Source of all values: a machine-learned model estimating the named method's output, not calculations or measurements. Some random noise has been added.

Evaluating the binding energy of the complex (isolated defects minus complex) for neutral defects for the boron-chlorine pair (B(Ge)–Cl(i)) in diamond-cubic germanium (Fd-3m) with ML-estimated HSE06 gives 0.8 eV.
For F on Si's site next to Li on Ge's site in zinc-blende SiGe (F-43m, an ordered alloy), the ML-estimated HSE06 binding energy (positive means attraction) for neutral defects is about 3.2 eV.
Within ML-estimated HSE06, the association energy (isolated defects minus complex) for neutral defects for Mg on a lattice site adjacent to Co on a lattice site in diamond cubic silicon comes to about 1.4 eV.
For an interstitial vanadium atom held at a complex of one vacancy and one Se on adjoining lattice sites in diamond cubic Si (Fd-3m), the incremental binding energy (separate cluster and interstitial minus the combined complex, all neutral) expected from ML-estimated HSE06 is 2.8 eV.
At the ML-estimated HSE06 level, the binding energy (positive if they attract) (between neutral defects) for Sb<sub>Si</sub>-Sc<sub>Si</sub> in silicon (Si) is 2.2 eV.
Property: sequential binding energy (energy with which the preformed neutral cluster holds one further neutral interstitial); system: an extra vanadium atom between lattice sites held at a complex of one vacancy and one Sb on adjoining lattice sites in diamond cubic Si (Fd-3m); ML-estimated HSE06 value: about 2.6 eV.
[ML-estimated HSE06] The binding energy (positive if they attract) (between neutral defects) for C on Ge's site next to Ru on Ge's site in diamond-cubic Ge (Fd-3m) is 0.39 eV.
ML-estimated HSE06 predicts the interstitial detachment energy (cost of moving the added interstitial far from the cluster, all species neutral) for an interstitial nickel atom added to a vacancy with four B on neighbouring lattice sites in diamond-cubic germanium (Fd-3m, #227) to be about 1.8 eV.
Modelling the complex formed when the F_i defect joins a vacancy with four Sn on neighbouring lattice sites in diamond cubic Si (Fd-3m) (remark: all defects neutral) with ML-estimated HSE06, one finds that the binding energy of the added interstitial is about 1.3 eV.
Estimated interstitial trapping energy (energy before capture minus energy after, neutral charge states throughout) for the defect in silicon made by adding one fluorine atom in an interstitial position to the vacancy-centred In4V cluster (ML-estimated HSE06): 2.2 eV.
In ML-estimated HSE06, the complex binding energy (isolated defects minus complex) for neutral defects associated with a defect pair of the Fe interstitial and a substitutional N impurity (Fe_{i}–N_{Ge}) in diamond-cubic germanium is 2.3 eV.
Here the pairing energy (energy released on pairing) for neutral defects for the boron-sodium pair (Bᵢ–Naᵢ) in zinc-blende Si₀.₅Ge₀.₅ (atomically ordered alloy) is given by ML-estimated HSE06 as 1.32 eV.
The short answer is that the ML-estimated HSE06 trap binding energy (last interstitial only, all species neutral, positive if trapped) for one nitrogen atom in an interstitial position bound to the vacancy-centred Bi4V cluster in Ge is 0.7 eV.
